Surrogate-model predictions for possibly hypothetical materials (not calculations)

With ML-r²SCAN+rVV10, we obtain for the t-ZrO2 (100)/RbLaO2 (10-14) interface, lattice match 2 (remark: this method failed a lab check) a work of separation per unit area of 1.5 J m⁻².
Calculations on the CuInO2 (01-12)/InSbS3 (001) interface with ML-r²SCAN+rVV10 (remark: this method failed a lab check) yield a work of separation per unit area of 0.5 J m⁻².
With ML-r²SCAN+rVV10, we obtain for Cmc21 SrBi2Ta2O9(100) on Fm-3m PbSe(100) (remark: this method failed a lab check) a work of separation per unit area of 0.6 J m⁻².
With ML-r²SCAN+rVV10, we obtain for the LiZn (111)/InP (110) interface (remark: this method failed a lab check) a work of separation per unit area of 1.2 J m⁻².
With ML-r²SCAN+rVV10, we obtain for the cubic LaAlO3 (110)/CaPtF6 (01-12) interface (remark: this method failed a lab check) a work of separation per unit area of 1.0 J m⁻².
With ML-r²SCAN+rVV10, we obtain for the K (110)/WSe2 (0001) interface (remark: this method failed a lab check) a work of separation per unit area of 0.5 J m⁻².
Calculations on the Cu3Ge (001)/LaBr3 (10-11) interface with ML-r²SCAN+rVV10 (remark: this method failed a lab check) yield a work of separation per unit area of 0.4 J m⁻².
Calculations on the hexagonal C (0001)/Hf5Al3N (10-10) interface with ML-r²SCAN+rVV10 (remark: this method failed a lab check) yield a work of separation per unit area of 0.6 J m⁻².
With ML-r²SCAN+rVV10, we obtain for the Si (110)/Ag2O3 (010) interface (remark: this method failed a lab check) a work of separation per unit area of 6.6 J m⁻².
With ML-r²SCAN+rVV10, we obtain for the Ca2V2O7 (100)/Cu (111) interface (remark: this method failed a lab check) a work of separation per unit area of 0.9 J m⁻².
With ML-r²SCAN+rVV10, we obtain for the RbBr (100)/AlN (11-20) interface (remark: this method failed a lab check) a work of separation per unit area of 0.4 J m⁻².
With ML-r²SCAN+rVV10, we obtain for the CaWO4 (101)/Sr3Sn2O7 (100) interface (remark: this method failed a lab check) a work of separation per unit area of 1.0 J m⁻².
With ML-r²SCAN+rVV10, we obtain for the Na2O (110)/t-HfO2 (001) interface (remark: this method failed a lab check) a work of separation per unit area of 1.5 J m⁻².
With ML-r²SCAN+rVV10, we obtain for the ZnSnAs2 (110)/AlN (10-10) interface (remark: this method failed a lab check) a work of separation per unit area of 1.3 J m⁻².
Calculations on the Bi2GeO5 (100)/Cu2SnTe3 (010) interface, lattice match 4 with ML-r²SCAN+rVV10 (remark: this method failed a lab check) yield a work of separation per unit area of 0.5 J m⁻².
Calculations on the Nb3B4 (001)/AlInAs2 (001) [zincblende (100)] interface with ML-r²SCAN+rVV10 (remark: this method failed a lab check) yield a work of separation per unit area of 2.5 J m⁻².